Machine-learning estimates, not calculations

We ran ML-hybrid DFT (HSE06) on a Sn–Mo defect pair (SnHf–MoHf) in monoclinic HfO₂ in P2₁/c and found that its binding energy (positive if they attract) (between neutral defects) is 0.02 eV.